Estimates for ideal, clean interfaces

formula, functional, remark, work of separation [J/m^2]
chalcopyrite MgGeAs2(100) covered by orthorhombic Ir3Si4(100), ML-predicted r²SCAN+rVV10, this method failed a lab check: work of separation, 2.1
orthorhombic Ca2SnO4(101) covered by hexagonal Ru(10-11), ML-predicted r²SCAN+rVV10, this method failed a lab check: work of separation, 1.5
CsCl-type YbPd(111) covered by B2 TbMg(111), ML-predicted r²SCAN+rVV10, -, 2.4
scheelite-type ZrGeO4(001) covered by tetragonal TaO2(110), ML-predicted r²SCAN+rVV10, this method failed a lab check: work of separation, 1.2
rhombohedral CaGa2As2(10-14) covered by cubic SrMg(111), ML-predicted r²SCAN+rVV10, this method failed a lab check: work of separation, 1.2
tetragonal InGaP2(100) [zincblende (110)] covered by monoclinic NbSe3(001), ML-predicted r²SCAN+rVV10, this method failed a lab check: work of separation, 0.5
cubic Si(100) covered by rhombohedral RbLaO2(0001), ML-predicted r²SCAN+rVV10, -, 0.6
Fe(110) coating on Sr-ended orthorhombic perovskite-structured SrSnO3(010), ML-predicted r²SCAN+rVV10, this method failed a lab check: a work of adhesion's change between two substrates, 1.3